ML-DFT (r2SCAN) predicts that Mg2SeS (space group Pna21) has a formation energy per atom of -1.56 eV per atom.